About these data: all values are estimated by a machine-learned model of the named method and are neither calculated nor measured. Some random noise has been added.

Note on the Mo(110)-on-SrO-terminated SrTiO3(001) (cubic perovskite type) interface carrying 4.9e14 B atoms per square centimetre (remark: this method failed a lab check: a work of adhesion's change between two substrates): work of adhesion (energy per area to part the interface into relaxed surfaces, leaving the impurity where the energy is lower) with ML-r2SCAN+rVV10 is 2.06 J m⁻².
Based on ML-HSE06, the E_bind (neutral defects, energy cost of separating the pair) for the Se-Zn pair (Se_{Ge}–Zn_{Ge}) in diamond-cubic germanium is estimated at 1.9 eV.
The ML-r2SCAN result for the relaxed separation energy per unit area of Ir(001) bonded to Al2O3(100) (β-gallia structure) with N at 0.44 monolayer coverage in between (remark: not checked against measurements) is 0.15 J m⁻².
For the Pd_i–Ag_Si center in Si, ML-HSE06 gives the complex binding energy (neutral defects, positive if bound) as about 1.6 eV.
Checked the ML-HSE06 binding energy (positive if they attract) (between neutral defects) for a defect pair of an interstitial Mo atom and substitutional Sb in diamond cubic Si (No. 227) and got 0.44 eV.
The predicted total binding energy (energy released on assembling the neutral cluster from isolated neutral defects) for a vacancy whose nearest neighbours include one Ga and three Zn in diamond cubic Si (Fd-3m), using ML-HSE06, is about 6.3 eV.
If ML-r2SCAN is used for one Li atom in an interstitial position placed at the Mo2B-on-Si(100) interface (remark: an idealized interface), the resulting interfacial segregation energy (energy at the preferred interface site, taking the semiconductor interior as zero) is -0.4 eV.
In the ML-r2SCAN description of Sb at a site normally held by Ge sitting between the TaGe2 film and the Ge(110) surface (remark: an idealized interface), the segregation energy (minimum dopant energy over interface sites minus its energy within the semiconductor) is about -1.11 eV.
If ML-HSE06 is used for a Pd interstitial defect complexed with a Mo interstitial defect (Pd_i–Mo_i) in Ge (germanium), the resulting complex binding energy for neutral defects (> 0 is attractive) is about 0.98 eV.
[ML-HSE06] The Eb (neutral defects, isolated defects minus complex) for the Ni-Se pair (Ni_i–Se_O) in ferroelectric orthorhombic hafnium dioxide is 0.4 eV.
Next is a monovacancy with three Se substituted in its first shell in diamond cubic Si (Fd-3m, No. 227) with an extra Cr atom between lattice sites attached, where ML-HSE06 puts the trap binding energy (last interstitial only, all species neutral, positive if trapped) at 1.0 eV.
In ML-HSE06, the E$_{b}$ (> 0 is attractive) for neutral defects associated with germanium-site gold next to an interstitial lithium atom (Au$_{Ge}$–Li$_{i}$) in zinc-blende SiGe (an ordered alloy) is 1.5 eV.
The ML-r2SCAN prediction for the relaxed film-substrate work of separation of SiO2(111) (α-cristobalite structure) coated with Sn(100), with 1.00 ML of O at the boundary (remark: not checked against measurements) is 0.28 J m⁻².
Evaluating the dopant segregation energy (positive if the dopant prefers the semiconductor interior to every interface site) for a single Na interstitial at the interface between Cr (bcc) and SiGe(100) (remark: an idealized interface) with ML-r2SCAN gives about -1.2 eV.
Note on a zinc–fluorine defect pair (Zn_i–F_O) in wurtzite ZnO: binding energy (positive if they attract) (between neutral defects) with ML-HSE06 is 0.1 eV.
In this work, the E<sub>bind</sub> (neutral defects, isolated defects minus complex) for O on C's site next to Zr on Si's site in 3C-SiC (F-43m) at the ML-HSE06 level is 1.2 eV.
